Estimates for ideal, clean interfaces

At the estimated r2SCAN+rVV10 level, Ho (101̄1) with a Ti₂AlN (0001) overlayer shows an ideal work of separation (W_sep) of 3.11 J/m².